Estimates, from a fitted model

Columns: ML-estimated thermal conductivity [W m⁻¹ K⁻¹]; ML-estimated highest zone-centre phonon frequency [THz]; ML-estimated Debye θ [K]
Ti0.1Sn0.9O2: 26.3, 23.9, 562
Ag1 Er5 S8 (Fd-3m): 1.87, 10.3, 251
In1 Pt1 Zr1: 7.8, 6.20, 269
Sn1 Zn2: 51, 4.74, 250
cerium oxyfluoride: 4.32, 12.8, 381
Eu2 Hf1 O5: 4.28, 20.5, 363
Ga12 Y1: 26.0, 7.13, 280
Ge2 O7 S3 Yb4: 3.26, 20.0, 361
Cu3NbO3.8Se0.2: 1.37, 22.6, 301
Ag5 Rb1 Te3: 0.193, 4.95, 136
Ca4Er0.31Lu0.69B3O10 (Cm): 2.40, 39.4, 494
Ge1 K2 Sb2: 1.26, 7.78, 166
I2 O7: 5.6, 27.3, 275
SrHf0.22Ti0.78O3: 4.70, 22.8, 496
K3 S3 Sm1: 1.56, 8.30, 232
V2PtS6: 13.0, 12.0, 282
Ag2 Co1 Ge1 Se4: 0.52, 8.29, 188
Bi3 K1 O1 Sr4: 0.95, 8.73, 177
Zr0.7Ti0.3CoSn: 4.00, 7.99, 354
Tm7.92Lu0.08CoIn3: 4.18, 5.74, 214
Bi3 Na5 Se10 Sm2: 0.70, 5.48, 209
Ge1 Hg1 K2 Se4: 0.62, 8.47, 163
Ge2 Mn3 Te6: 1.60, 8.08, 156
Ag4 Cd2 Na6 Se15 Si4: 0.410, 13.4, 188
Fe0.9Ru0.1B2: 22.3, 25.7, 706
As2 Cu1 Se3 Zr13: 7.1, 7.97, 310
Os0.1023Fe0.9207Sb: 2.47, 8.11, 314
EuSbSe2O: 1.22, 12.0, 205
Cs2 Ge1 I6: 0.430, 5.87, 102
Y6CdSi7O24: 3.62, 31.5, 542
Bi3 In4 K3 Se6 Te6: 0.461, 6.35, 148
Si3N2.226C1.484O0.22: 32.1, 31.8, 921